Estimates, from a fitted model

For each compound: ML-estimated thermal conductivity κ [W/(m K)]; ML-estimated bulk modulus [gigapascals]; ML-estimated melting point [K]; ML-estimated highest optical mode frequency [meV]; ML-estimated volume per atom [Å³ per atom]
P0.04N1.96O5 | 2.9 14.6 321 261 12.07
Ce3ScAs5 (P63/mcm, hexagonal) | 1.4 79 1873 30.9 23.4
ScSiAsC4O12 | 3.7 37.4 901 218 15.74
NaOSeY (P4/nmm, tetragonal) | 3.4 62 1664 55.4 19.19
SrAg7As3 | 7.3 70 1149 23.5 19.95
Bi1.25Gd0.75Rh3.5S2 (C2/m) | 4.0 125 1431 44.2 18.11
NaCl2 | 1.3 15.3 479 42.3 25.0
Ni2Sn | 30 156 1326 31.6 13.53
RbGaO2 | 4.2 74 1670 91.7 16.41
YGaTe0.95W0.05O6 | 6.0 158 1810 92.1 12.14
CaTeGeO5 | 2.3 64 1333 99.2 14.15
RbRuI4 | 0.67 11.6 658 27.8 39.4
Zr3Nb2Ga6 | 17 126 1822 34.1 17.52
Ba1.008Mg0.984Fe0.005Ta0.0004Sb0.0026C2O6 | 3.0 68 1242 182 12.14
Rb5Mg3Zn5Sb7 | 1.5 27.1 1063 31.3 30.1
ZnHfN2 (Pna21) | 7.1 168 2030 89.0 12.55
BaCa2Bi2 | 2.2 28.7 1544 21.3 39.2
BaAlGe0.9Ga0.1 | 6.0 45.4 1362 44.0 28.4
LiY0.8Lu0.2F4 (I41/a) | 4.7 82 1099 59.5 11.90
Ni17Te18 | 20 91 1281 26.9 18.24
Na12Y2Co3O12 | 2.4 69 1391 75.5 13.78
ZnAl2SiAs4 | 15 76 1571 52.2 22.0
KVTi2O7 | 2.0 80 1424 125 13.64
Mn3Sn2Te6 | 1.2 27.9 994 24.9 28.6
KSe | 1.1 18.3 876 30.7 35.3
K6Li2La2ZnCl16 | 0.71 22.0 838 38.2 27.3
YbMg2As2 (P-3m1) | 3.6 55 1728 33.9 23.1
V0.2Sb1.8O5 | 6.8 127 1408 119 12.25
Cs2LiTaS4 (P-1) | 0.8 16.2 1120 63.5 30.9
LiY0.97Lu0.03F4 | 5.4 82 1101 57.6 11.93
RbHgBTeS2 | 0.53 20.3 803 114 27.7
Bi9Br2 (P21/m, monoclinic) | 2.3 30.7 590 14.6 34.5